{"compound": "tetragonal strontium platinum copper arsenide SrPtCuAs2", "space_group": "P4/nmm", "method": "ML-r2SCAN", "opaque-surface solar absorptance α_sol [%]": 46.1}
{"compound": "monoclinic Pt-Cu-Zn compound Pt2CuZn6", "space_group": "C2/m", "method": "ML-r2SCAN", "opaque-surface solar absorptance α_sol [%]": 29.3}
{"compound": "Cu6In", "space_group": "Imma", "method": "ML-r2SCAN", "opaque-surface solar absorptance α_sol [%]": 20.7}
{"compound": "tetragonal Au-Zn-Al compound Au4ZnAl", "space_group": "P4/mmm", "method": "ML-r2SCAN", "opaque-surface solar absorptance α_sol [%]": 21.1}
{"compound": "monoclinic Mg-Pt-Zn compound Mg2Pt2Zn3", "space_group": "C2/m", "method": "ML-r2SCAN", "opaque-surface solar absorptance α_sol [%]": 28.9}
{"compound": "tetragonal Mo-Rh-Pd compound MoRh5Pd4", "space_group": "P4/mmm", "method": "ML-r2SCAN", "opaque-surface solar absorptance α_sol [%]": 21.3}
{"compound": "Li3Ga2", "space_group": "R-3m", "method": "ML-r2SCAN", "opaque-surface solar absorptance α_sol [%]": 45.5}
{"compound": "hexagonal Y-Sc-Al-Zn compound Y3Sc6AlZn2", "space_group": "P63/m", "method": "ML-r2SCAN", "opaque-surface solar absorptance α_sol [%]": 42.7}
{"compound": "monoclinic Sn-Pd-Ga compound SnPdGa11", "space_group": "C2/m", "method": "ML-r2SCAN", "opaque-surface solar absorptance α_sol [%]": 16.4}
{"compound": "orthorhombic barium palladium lanthanum arsenide Ba2Pd4LaAs3", "space_group": "Imm2", "method": "ML-r2SCAN", "opaque-surface solar absorptance α_sol [%]": 57.5}
{"compound": "trigonal Mo3As4P2", "space_group": "P-3", "method": "ML-r2SCAN", "opaque-surface solar absorptance α_sol [%]": 52.3}
{"compound": "monoclinic OGa3Ni2", "space_group": "C2/m", "method": "ML-r2SCAN", "opaque-surface solar absorptance α_sol [%]": 43.2}
{"compound": "tetragonal Mg-Au-Sn compound Mg2Au3Sn", "space_group": "P4/mmm", "method": "ML-r2SCAN", "opaque-surface solar absorptance α_sol [%]": 18.4}
{"compound": "tetragonal Ta-Mn-W compound Ta3MnW2", "space_group": "P4/mmm", "method": "ML-r2SCAN", "opaque-surface solar absorptance α_sol [%]": 38.4}
{"compound": "orthorhombic titanium indium silicide Ti5In2Si2", "space_group": "Cmce", "method": "ML-r2SCAN", "opaque-surface solar absorptance α_sol [%]": 45.8}
{"compound": "rhombohedral Pd-Au-Li compound Pd2AuLi4", "space_group": "R-3m", "method": "ML-r2SCAN", "opaque-surface solar absorptance α_sol [%]": 32.9}